This document contains no calculations or measurements, only machine-learned estimates of what each named method would give. Some random noise has been added.

Applied to the PtGe2 (CaCl2 type)/Ge(111) interface with substitutional Al on the Ge site (remark: an idealized interface), estimated DFT (r2SCAN) gives the segregation energy (best interface site versus semiconductor bulk, negative values favour pile-up) as -1.0 eV.
For substitutional As at an interface site in the Pd3Pb (relaxed from COD 1538795)/SiGe(100) stack (remark: an idealized interface), the interfacial dopant segregation energy at the estimated DFT (r2SCAN) level of theory is -1.49 eV.
Entry for substitutional S at the buried interface of amorphous Al0.6Nd0.4O1.5-covered Si(100) (remark: an idealized interface; a learned potential made the glass): estimated DFT (r2SCAN) dopant segregation energy = about -0.7 eV.
The estimated DFT (r2SCAN) data give the interface segregation energy (referenced to the dopant inside the semiconductor, negative if the best interface site attracts it) for an interface between Cd (hcp) and Si(100) containing In on the Si sublattice (remark: an idealized interface) as -1.87 eV.
For a single Cr interstitial at the buried interface of PtGe (MnP type)-covered Si(100) (remark: an idealized interface), the estimated DFT (r2SCAN) segregation energy (minimum dopant energy over interface sites minus its energy within the semiconductor) is about -1.89 eV.
Using estimated DFT (r2SCAN), we find that the segregation energy (negative when the best interface site is more stable than a site inside the semiconductor) for the amorphous SiN0.52O1.22/Si(100) interface with Bi on a host lattice site (remark: an idealized interface; a learned potential made the glass) is -0.4 eV.
In the case of the Mg_Ge substitutional defect at the interface between amorphous Lu0.8Nb0.2O1.7 and Ge(100) (remark: an idealized interface; a learned potential made the glass), the segregation energy per atom (most stable interface position minus a position inside the semiconductor) from estimated DFT (r2SCAN) is -2.3 eV.
Result for an interstitial Pt atom at the interface of TiRh3 (relaxed from COD 1537861) on Si(100) (remark: an idealized interface), estimated DFT (r2SCAN) level, interfacial segregation energy: -2.17 eV.
This section concerns Ta at an interstitial site at the junction of ScGe and Si(110) (remark: an idealized interface), whose minimum segregation energy (interface minus semiconductor interior, at the most favourable site) in estimated DFT (r2SCAN) is -3.40 eV.
Estimated DFT (r2SCAN) puts the segregation energy (final minus initial energy as the dopant leaves the semiconductor interior for the best interface site) for the ErBi/Si(111) interface with substitutional Sn on the Si site (remark: an idealized interface) at about -0.5 eV.
Property: best-site segregation energy; system: amorphous Sc0.9Hf0.1O1.55 on Si(100) with an extra H atom between lattice sites at the interface (remark: an idealized interface; a learned potential made the glass); estimated DFT (r2SCAN) value: -0.90 eV.
Modelling one Sb atom in place of a host Si atom at the plane of contact between NiGe and Si(111) (remark: an idealized interface) with estimated DFT (r2SCAN), one finds that the segregation energy (minimum dopant energy over interface sites minus its energy within the semiconductor) is -0.8 eV.
Property: dopant segregation energy (positive if the dopant prefers the semiconductor interior to every interface site); system: Ni at an interstitial site at the HfGe (FeB type)/Si(111) interface (remark: an idealized interface); estimated DFT (r2SCAN) value: -1.9 eV.
Estimated DFT (r2SCAN) solute segregation energy (energy with the dopant at its preferred interface site less that with it in the semiconductor) for substitutional Se at the interface of Si(100) with an overlayer of ScGa2 (relaxed from COD 1523235) (remark: an idealized interface): -2.2 eV.
